Machine-learning estimates, not calculations

compound	space group	case	theory	remark	result
β-Si3N4	P63/m	Nb on Si's site next to Sb on Si's site	ML-predicted HSE06 hybrid DFT	-	binding energy of the complex ((Nb(Si)–Sb(Si))′′ formed from Nb(Si)′ + Sb(Si)′, energy released on pairing) 0.43 eV
m-zirconium dioxide	-	niobium dopant on a zirconium site complexed with a copper interstitial defect	ML-predicted HSE06 hybrid DFT	-	binding energy of the complex (Fermi level at the host's own trapped hole's level, energy released on pairing) -0.3 eV
gallium nitride (GaN)	-	silicon dopant on a gallium site complexed with an yttrium dopant on a gallium site	ML-predicted HSE06 hybrid DFT	-	binding energy of the complex (Fermi level at the conduction band minimum, energy released on pairing) 0.14 eV
ordered Hf0.5Zr0.5O2	Pc, No. 7	tungsten dopant on a hafnium site complexed with a sodium interstitial defect, ordered alloy structure	ML-estimated HSE06 hybrid DFT	-	binding energy of the complex ((W(Hf)–Na(i))′′′ formed from W(Hf)′′′ + Na(i)×, energy released on pairing) 1.19 eV
A-lanthana	-	carbon dopant on a lanthanum site complexed with an iron interstitial defect	ML-HSE06 hybrid DFT	-	binding energy of the complex (neutral pair from neutral constituents, energy released on pairing) 2.08 eV
4H-silicon carbide	-	carbon-on-silicon antisite complexed with an antimony dopant on a carbon site	ML-estimated HSE06 hybrid DFT	-	binding energy of the complex (Fermi level in the middle of the gap, energy released on pairing) 1.62 eV
alpha-quartz silica	-	sodium dopant on a silicon site complexed with a carbon interstitial defect	estimated HSE06 hybrid DFT	-	binding energy of the complex ((Na(Si)–C(i))′′ formed from Na(Si)′′ + C(i)×, energy released on pairing) 3.46 eV
magnesium oxide (MgO)	-	lithium dopant on a magnesium site complexed with a carbon interstitial defect	surrogate HSE06 hybrid DFT	shallow levels aren't counted	(0/-) level relative to the valence band maximum 3.99 eV
monoclinic HfO2	P21/c	F on O's site next to La on Hf's site	ML-predicted HSE06 hybrid DFT	shallow levels aren't counted	(2+/+) level relative to the valence band maximum 0.2 eV
rutile titanium dioxide	-	interstitial arsenic diffusion, q=+3	ML-estimated HSE06 hybrid DFT	-	migration barrier 1.24 eV
ordered zinc-blende In0.5Ga0.5As	-	interstitial titanium diffusion, q=+4	ML-HSE06 hybrid DFT	-	migration barrier 1.53 eV
theta-aluminum oxide	C2/m, No. 12	magnesium dopant on an aluminum site complexed with a magnesium dopant on an aluminum site	ML-estimated HSE06 hybrid DFT	-	binding energy of the complex (neutral pair from neutral constituents, energy released on pairing) 0.42 eV
gallium arsenide (GaAs)	-	copper dopant on a gallium site complexed with a lanthanum dopant on a gallium site	surrogate HSE06 hybrid DFT	shallow levels aren't counted	(-/2-) level relative to the valence band maximum 0.55 eV
molybdenite (molybdenum disulphide)	P63/mmc, No. 194	titanium dopant on a molybdenum site complexed with a tungsten dopant on a molybdenum site	ML-estimated HSE06 hybrid DFT	-	binding energy of the complex ((Ti(Mo)–W(Mo))′′ formed from Ti(Mo)′′ + W(Mo)×, energy released on pairing) -0.15 eV
β-Ga2O3	C2/m	As on Ga's site next to F on O's site	ML-HSE06 hybrid DFT	shallow levels aren't counted	(3+/+) level relative to the valence band maximum 2.17 eV
aluminum arsenide (AlAs)	-	interstitial ruthenium diffusion, q=+1	surrogate HSE06 hybrid DFT	-	migration barrier 1.06 eV
germanium (Ge)	-	nickel substitutional complexed with a vanadium interstitial defect	ML-HSE06 hybrid DFT	-	binding energy of the complex ((Ni(Ge)–vanadium(i))• formed from Ni(Ge)× + vanadium(i)•, energy released on pairing) 1.14 eV
C	Fd-3m	B on C's site next to vanadium (V, which isn't a vacancy) on C's site	ML-predicted HSE06 hybrid DFT	shallow levels aren't counted	(0/-) level relative to the valence band maximum 4.09 eV
zinc selenide (ZnSe)	-	calcium dopant on a zinc site complexed with an iron interstitial defect	ML-estimated HSE06 hybrid DFT	shallow levels aren't counted	(+/0) level's depth below the conduction band minimum 0.78 eV
aluminum nitride (AlN)	-	rhenium dopant on an aluminum site complexed with an yttrium dopant on an aluminum site	ML-estimated HSE06 hybrid DFT	-	binding energy of the complex ((Re(Al)–Y(Al))• formed from Re(Al)• + Y(Al)×, energy released on pairing) 0.2 eV
InGaZnO4	P2/m	B on Zn's site next to Nb on Zn's site, an ordered alloy	ML-estimated HSE06 hybrid DFT	shallow levels aren't counted	(4+/3+) level relative to the valence band maximum 2 eV
indium phosphide (InP)	-	arsenic dopant on an indium site complexed with a copper interstitial defect	ML-predicted HSE06 hybrid DFT	shallow levels aren't counted	(2+/+) level relative to the valence band maximum 0.24 eV
zinc-blende boron arsenide	-	interstitial zirconium diffusion, q=+1	ML-estimated r2SCAN meta-GGA	-	migration barrier 2.87 eV
disilicon dinitride oxide (Si2N2O)	Cmc21, No. 36	boron dopant on a silicon site complexed with an oxygen-on-nitrogen antisite	surrogate HSE06 hybrid DFT	-	binding energy of the complex ((B(Si)–O(N))′′ formed from B(Si)′ + O(N)′, energy released on pairing) -0.53 eV